{"compound": "PtSr3O5", "space_group": "P2_1, #4", "system": "platinum vacancy defect (VPt), in the growth that favours it most", "method": "ML-r2SCAN with HSE06 band edges", "remark": "further charges may be stable", "formation energy with Fermi level in mid gap [eV]": 1.6}
{"compound": "Ca5BaTe6", "space_group": "C2/m, #12", "system": "antimony-on-tellurium substitution (SbTe), in the growth that favours it most", "method": "ML-r2SCAN+rVV10 with HSE06 band edges", "remark": "further charges may be stable", "formation energy with Fermi level in mid gap [eV]": 0.7}
{"compound": "Be2Cu3B3Te8", "space_group": "Pc, #7", "system": "silver interstitial (Ag_i)", "method": "an ML model of the study of a defect (r2SCAN+rVV10, against HSE06's band edges)", "remark": "further charges may be stable", "defect's formation energy in mid-gap, under the growth that favours it [eV]": 2.3}
{"compound": "CdKSbTe3", "space_group": "P2_1/m, #11", "system": "antimony vacancy defect (VSb), in the growth that favours it most", "method": "ML-r2SCAN+rVV10 with HSE06 band edges", "remark": "further charges may be stable", "formation energy with Fermi level in mid gap [eV]": 0.7}